Properties predicted by machine learning for known or invented materials (not first-principles results)

[ML-r2SCAN+U+rVV10 and HSE06] H3MnNaO6Zn3 (space group P213): highest polar longitudinal frequency = 3008 cm-1
[ML-r²SCAN] CsAs3O8 (space group C2/m): highest polar longitudinal frequency = 965 cm-1
[ML-r2SCAN and r2SCAN+rVV10] I4Na6Se (space group P4/mnc): highest polar longitudinal frequency = 214 cm-1
[ML-r2SCAN+U and HSE06] LuO4Se (space group I4122): highest polar longitudinal frequency = 918 cm-1
[ML-r2SCAN+rVV10 and r2SCAN] C6H8MnN8O4 (space group Pnnm): highest polar longitudinal frequency = 3401 cm-1
[ML-r2SCAN+rVV10 and r2SCAN] Au2S4SnSr (space group I222): highest polar longitudinal frequency = 355 cm-1
[ML-r2SCAN+rVV10 and r2SCAN] Al2Se4Sn (space group I4/m): highest polar longitudinal frequency = 420 cm-1
[ML-r2SCAN and r2SCAN+rVV10] As6Ge4P2S5Se15 (space group Pm): highest polar longitudinal frequency = 505 cm-1
[ML-r2SCAN+rVV10 and HSE06] C18H10Sr2GaO14 (space group P-1): highest polar longitudinal frequency = 3444 cm-1
[ML-r²SCAN] AtBi2 (space group P21/c): highest polar longitudinal frequency = 129 cm-1
[ML-r²SCAN] Be5HgI12 (space group C2): highest polar longitudinal frequency = 523 cm-1
[ML-r²SCAN] H2K3NO3Ti (space group P-1): highest polar longitudinal frequency = 3501 cm-1
[ML-r²SCAN] GaLaOS2 (space group Pbcm): highest polar longitudinal frequency = 659 cm-1
[ML-r2SCAN+U and HSE06] BaO6Sr2Te (space group C2/m): highest polar longitudinal frequency = 709 cm-1
[ML-r2SCAN and HSE06] C8H6N2O (space group P21/c): highest polar longitudinal frequency = 3340 cm-1
[ML-r2SCAN+rVV10 and r2SCAN] BaSnS2 (space group P21/c): highest polar longitudinal frequency = 313 cm-1
[ML-PBEsol+U] Mo2O8Pt (space group P-1): highest polar longitudinal frequency = 966 cm-1
[ML-PBEsol+U] Mg3GeO4 (space group Cmmm): highest polar longitudinal frequency = 659 cm-1
[ML-r2SCAN+U and HSE06] F30Mn7NiZn7 (space group C2/m): highest polar longitudinal frequency = 534 cm-1
[ML-r2SCAN and r2SCAN+rVV10] ClH (space group I41/amd): highest polar longitudinal frequency = 2473 cm-1
[ML-r²SCAN] O4S9Se3Zn16 (space group P4/mnc): highest polar longitudinal frequency = 531 cm-1
[ML-r²SCAN] SrSnTe2 (space group P21): highest polar longitudinal frequency = 161 cm-1
[ML-r²SCAN] B2GeO5 (space group C2/c): highest polar longitudinal frequency = 1511 cm-1
[ML-r2SCAN+U and HSE06] KMnO9P3 (space group P-6c2): highest polar longitudinal frequency = 1307 cm-1
[ML-r2SCAN and r2SCAN+rVV10] OSb2Sr4 (space group I4/mmm): highest polar longitudinal frequency = 349 cm-1
[ML-r2SCAN and r2SCAN+rVV10] As6HgSi3Zn2 (space group Pna21): highest polar longitudinal frequency = 419 cm-1
[ML-r²SCAN] Sr6N2Te3 (space group R-3c): highest polar longitudinal frequency = 437 cm-1
[ML-r2SCAN+rVV10 and r2SCAN] InTe3Y (space group P21/m): highest polar longitudinal frequency = 213 cm-1
[ML-r²SCAN] B3Bi9Hf2O35Pt2Se3 (space group P1): highest polar longitudinal frequency = 1155 cm-1
[ML-r²SCAN] La2O5Zr (space group P21/c): highest polar longitudinal frequency = 680 cm-1
[ML-r2SCAN+rVV10 and HSE06] C18H10Mg2ZnO14 (space group P-1): highest polar longitudinal frequency = 3486 cm-1
[ML-r2SCAN+rVV10 and r2SCAN] Ga2S2SrTe2 (space group Imma): highest polar longitudinal frequency = 375 cm-1